According to ML-G0W0 with spin-orbit coupling, BiGaSe2 (space group Pm) has an estimated band gap of 0.53 eV.

According to ML-HSE06 hybrid DFT, Bi3GaSi6O18 (space group C2) has an estimated band gap of 5.03 eV.

At the ML-HSE06 hybrid DFT level, La9Cu2Zn4O14 (space group C2/m) shows an estimated band gap of 0.00 eV.

According to ML-HSE06 hybrid DFT, SrCu3Sn4O12 (space group P21/m) has an estimated band gap of 3.28 eV.

According to ML-HSE06 hybrid DFT, Sm2MoO4(SeO3)2 (space group P-1) (remark: 4f levels left out) has an estimated band gap of 4.47 eV.

According to ML-HSE06 hybrid DFT, MnBeTl3PtSe7 (space group I-43m) has an estimated band gap of 0.00 eV.

According to ML-HSE06 hybrid DFT, Rb3InAs2 (space group Ibam) has an estimated band gap of 0.98 eV.

According to ML-HSE06 hybrid DFT, Mg4VO5 (space group I4/m) has an estimated band gap of 3.16 eV.